## monoclinic Bi3NSe2 (C2/c), neutral Vac_{Se} center, Se-rich regime
ML-r²SCAN+rVV10 results
energy of formation: 1.04 eV

## tetragonal Y3NbO7 (P422), neutral Vac_{Nb} center, Nb-rich regime
ML-r²SCAN results
energy of formation: 14.94 eV

## cubic GeAs4S8 (F-43m), neutral Vac_{As} center, As-rich regime
ML-r²SCAN+rVV10 results
energy of formation: 1.93 eV

## monoclinic SrMgSn2Se4 (P2/m), neutral Vac_{Mg} center, Mg-rich regime
ML-r²SCAN+rVV10 results
energy of formation: 2.45 eV

## hexagonal Mg5Pt3 (P63/mcm), neutral Vac_{Pt} center, Pt-rich regime
ML-r²SCAN results
energy of formation: 1.70 eV

## tetragonal Ca12Y2Fe3PtAu8 (P4/mmm), neutral Vac_{Ca} center, Ca-rich regime
ML-r²SCAN results
energy of formation: 1.39 eV

## monoclinic CsKAcLaS4 (P2/m), neutral Vac_{S} center, S-rich regime
ML-HSE06+D3 results
energy of formation: 5.07 eV

## rhombohedral FrPd2S3 (R-3m), neutral Vac_{Pd} center, Pd-rich regime
ML-r²SCAN+rVV10 results
energy of formation: 2.44 eV

## tetragonal HfScV2 (P4mm), neutral Va_{Hf} center, Hf-rich regime
ML-r²SCAN results
energy of formation: 2.59 eV

## monoclinic Ca14H20Br3ClN2 (C2/c), neutral Vac_{H} center, H-rich regime
ML-r²SCAN+rVV10 results
energy of formation: 1.09 eV

## Cu3NiO(AsO4)2 (P21/c), neutral As vacancy, As-rich
ML-r²SCAN+U results
energy of formation: 7.97 eV

## tetragonal Zr4NiP (P4/nbm), neutral Vac_{P} center, P-rich regime
ML-r²SCAN+rVV10 results
energy of formation: 4.16 eV